Predictions of a model fitted to DFT for possibly hypothetical materials (not simulated directly):

At the ML-r²SCAN level, Ba3MgTiN4 in Pnna shows an ε(0) of 22.